Approximate values: calculated results with some random noise added.

The activation energy of diffusion that approximate DFT (r2SCAN) assigns to migration of the Cu_Pt–Va_Pt pair in platinum (Pt) is 1.7 eV.
With approximate DFT (r2SCAN), the activation energy of diffusion for migration of the Re_Al–Va_Al pair in aluminium (Al) (remark: The lowest form has the vacancy as far from the guest as the definition allows, so they may repel, and be kept together only by the definition) is about 3.24 eV.
This section concerns migration of the Zn_W–Va_W pair in wolfram (W), whose activation energy of diffusion in approximate DFT (r2SCAN) is 4.77 eV.
The approximate DFT (r2SCAN) value of the activation energy of diffusion for migration of the Zn_Ru–Va_Ru pair in ruthenium metal (Ru) is about 4.3 eV.
For the activation energy of diffusion of migration of the Ru_Al–Va_Al pair in aluminium (Al), approximate DFT (r2SCAN) yields 2.61 eV.
In approximate DFT (r2SCAN), the activation energy of diffusion associated with migration of the Mg_Ru–Va_Ru pair in ruthenium metal (Ru) is 4.7 eV.
For Mn migration by the vacancy mechanism in W (Im-3m, bcc, on W's site, paired with a vacancy of W), the activation energy of diffusion at the approximate DFT (r2SCAN) level of theory is 5.1 eV.
Property: activation energy of diffusion; system: W migration by the vacancy mechanism in Pt (Fm-3m, fcc, on Pt's site, paired with a vacancy of Pt); approximate DFT (r2SCAN) value: 4.09 eV.
In the approximate DFT (r2SCAN) description of migration of the In_Ir–Va_Ir pair in iridium (Ir), the activation energy of diffusion is about 4.04 eV.
Approximate DFT (r2SCAN) activation energy of diffusion for migration of the Ru_Al–Va_Al pair in aluminium (Al): 2.97 eV.
